Machine-learning estimates, not calculations

ZrSiO4 (space group I41/amd), Y(i)^+1, zircon-type
functional: ML-estimated HSE06
migration barrier: 0.28 eV

LaAlO3, mobile interstitial Cr, q = +3, rhombohedral
functional: ML-predicted r2SCAN
rate-limiting migration barrier: 1.91 eV

zinc-blende ZnS, Al(Zn) diffusing via V(Zn) in the -1 charge state
functional: ML-estimated r2SCAN
migration barrier: 1.63 eV

SiC (space group F-43m), Sc(i)^+3, 3C
functional: ML-r2SCAN
rate-limiting migration barrier: 2.95 eV